TiP2O6F2 (P-3m1) / ML-r2SCAN+rVV10 / electron effective mass 1.6 m_e